Estimated by a model fitted to DFT

Fe on Zn's site next to Fe on Zn's site in wurtzite ZnO in P63mc was studied in estimated HSE06, where its pairing energy ((Fe$_\text{Zn}$–Fe$_\text{Zn}$) (q = 0) formed from Fe$_\text{Zn}$ (q = 0) + Fe$_\text{Zn}$ (q = 0), positive if bound) equals 0.21 eV. Within surrogate HSE06, V$_\text{Zr}$-Sc$_\text{Zr}$ in baddeleyite (ZrO$_2$) is found to have a pairing energy ((Sc$_\text{Zr}$–V$_\text{Zr}$) (q = -5) formed from Sc$_\text{Zr}$ (q = -1) + V$_\text{Zr}$ (q = -4), positive if bound) of -0.57 eV. Sc$_\text{Si}$-Sc$_\text{Si}$ in alpha-quartz SiO$_2$ was studied in ML-estimated HSE06, where its pairing energy ((Sc$_\text{Si}$–Sc$_\text{Si}$) (q = -2) formed from Sc$_\text{Si}$ (q = -1) + Sc$_\text{Si}$ (q = -1), positive if bound) equals -1.17 eV. Within estimated HSE06, F$_\text{O}$-Cd$_\text{Y}$ in cubic Y$_2$O$_3$ is found to have a pairing energy (neutral defects, positive if bound) of 4.75 eV. Within ML-estimated HSE06, Cl$_\text{i}$-Ga$_\text{Si}$ in Si is found to have a pairing energy ((Ga$_\text{Si}$–Cl$_\text{i}$) (q = 0) formed from Ga$_\text{Si}$ (q = -1) + Cl$_\text{i}$ (q = +1), positive if bound) of 0.76 eV. V$_\text{S}$-Be$_\text{Mo}$ in 2H-MoS$_2$ was studied in surrogate HSE06, where its pairing energy (Fermi energy at mid-gap, positive if bound) equals 1.17 eV. Within ML-HSE06, Zr on Hf's site next to interstitial Fe in monoclinic HfO2 in P21/c is found to have a pairing energy (neutral defects, positive if bound) of 0.08 eV. N on As's site next to Sr on Ga's site in zinc-blende GaAs in F-43m was studied in estimated HSE06, where its pairing energy (neutral defects, positive if bound) equals 0.96 eV. B on In's site next to N on P's site in zinc-blende InP in F-43m was studied in surrogate HSE06, where its pairing energy ((B$_\text{In}$–N$_\text{P}$) (q = 0) formed from B$_\text{In}$ (q = 0) + N$_\text{P}$ (q = 0), positive if bound) equals -0.3 eV. Within surrogate HSE06, Fe$_\text{Zr}$-As$_\text{Hf}$ in monoclinic ordered Hf$_{0.5}$Zr$_{0.5}$O$_2$ in No. 7 (ordered alloy structure) is found to have a pairing energy (neutral defects, positive if bound) of 2.9 eV. Si$_\text{Ge}$-Cl$_\text{Ge}$ in Ge was studied in estimated HSE06, where its pairing energy ((Cl$_\text{Ge}$–Si$_\text{Ge}$) (q = +1) formed from Cl$_\text{Ge}$ (q = +1) + Si$_\text{Ge}$ (q = 0), positive if bound) equals 0.26 eV. Within ML-predicted HSE06, S$_\text{Si}$-S$_\text{C}$ in 3C-SiC is found to have a pairing energy ((S$_\text{C}$–S$_\text{Si}$) (q = +1) formed from S$_\text{C}$ (q = +2) + S$_\text{Si}$ (q = 0) + e⁻, positive if bound) of 1.54 eV. Nb on Ga's site next to interstitial Be in CuAu-I ordered InGaAs2 in P-4m2 (an ordered alloy) was studied in ML-estimated HSE06, where its pairing energy (neutral defects, positive if bound) equals 0.47 eV. Si on Ge's site next to interstitial Ni in rutile GeO2 in P42/mnm was studied in ML-predicted HSE06, where its pairing energy ((Si$_\text{Ge}$–Ni$_\text{i}$) (q = +2) formed from Si$_\text{Ge}$ (q = 0) + Ni$_\text{i}$ (q = +2), positive if bound) equals 0.16 eV. Within surrogate HSE06, Na$_\text{i}$-Nb$_\text{Si}$ in beta-Si$_3$N$_4$ is found to have a pairing energy ((Nb$_\text{Si}$–Na$_\text{i}$) (q = +1) formed from Nb$_\text{Si}$ (q = 0) + Na$_\text{i}$ (q = +1), positive if bound) of 0.37 eV. Within ML-predicted HSE06, Mg on Sn's site next to interstitial H in alpha-SnO in P4/nmm is found to have a pairing energy ((Mg$_\text{Sn}$–H$_\text{i}$) (q = +1) formed from Mg$_\text{Sn}$ (q = 0) + H$_\text{i}$ (q = +1), positive if bound) of 0.31 eV.